Predictions of a model fitted to DFT for real and hypothetical materials (not first-principles results)

Task: estimate the ML-r2SCAN+rVV10 with HSE06 band edges result for Si on P's site in CdGeP2 (I-42d) (in the growth that favours it most) (remark: further charges may be stable).
Answer: defect formation energy with EF halfway between the VBM and CBM 1.28 eV

Task: estimate the ML-r2SCAN with HSE06 band edges result for the hydrogen interstitial in rhombohedral SiC (R3m, No. 160) (defect formation energy minimized over growth conditions) (remark: further charges may be stable).
Answer: defect formation energy with EF halfway between the VBM and CBM 2.79 eV

Q: What does ML-r2SCAN with HSE06 band edges give for a manganese-for-zinc substitution in tetragonal CuZn₂InS₄ (I4̄2m, No. 121) (defect formation energy minimized over growth conditions) (remark: further charges may be stable)?
A: The defect formation energy with EF halfway between the VBM and CBM is -0.13 eV.

Task: estimate the ML-r2SCAN with HSE06 band edges result for Sc on Cd's site in CdSc2Se4 (Fd-3m) (in the growth that favours it most) (remark: further charges may be stable).
Answer: defect formation energy with EF halfway between the VBM and CBM 0.06 eV